TiAlKO$_{4}$ [P31c, #159], oxygen on the titanium site (OTi), at the chemical potential limit most favorable to the defect by ML-r2SCAN with HSE06 band edges (remark: further charges may be stable) → formation energy ΔE$_{f}$ with the Fermi level at the center of the bandgap 5.08 eV